At the ML-r²SCAN level, W2Fe9Ag (P4/mmm, #123) shows an interband imaginary permittivity ε″ at 5 eV of 8.6.